Neural-network predictions for known or invented materials (not calculations)

Within ML-r2SCAN, quasi-harmonic to first order, Sn(OH)Br (P-421c) is found to have a mean linear thermal expansion coefficient at room temperature from r2SCAN of 26 10⁻⁶/K.

Within ML-DFT (r2SCAN), a pair of Al_Mg and Mg_Al antisite defects in MgTi2Al2 (P4/mbm, no. 127) (charge: 0) is found to have a swap energy ΔE_swap for two nearby atoms of 0.7 eV.

K3Co2 (P4/mbm, no. 127) was studied in ML-DFT (r2SCAN), where its E_form equals 0.3 eV per atom.

Within ML-r2SCAN+rVV10, Os(0001) on PdCoO2(01−12) (delafossite structure) (remark: this method failed a lab check) is found to have a work of interfacial separation per unit area of 2.6 J m⁻².

Ag3NbO4 (C2/c, no. 15) was studied in ML-HSEsol, where its predicted VBM–CBM gap equals 2.2 eV.

glassy Ge37Sb9Te9Se45 (at.%) was studied in ML-r2SCAN+D3 (remark: a learned potential made the glass), where its per-atom formation energy equals -0.1 eV per atom.

Within ML-r2SCAN with HSE06's shift, amorphous Si70Ir21Mg9 oxide (remark: a learned potential made the glass; this method failed a lab check) is found to have a predicted E_Tauc of 4.7 eV.

A H_i center in Ca2AgBiS4 (Fmm2, no. 42) (in the growth environment that most promotes this defect) was studied in ML-r2SCAN with HSE06 band edges (remark: further charges may be stable), where its ΔHf (EF = E_VBM + Eg/2) equals 1.2 eV.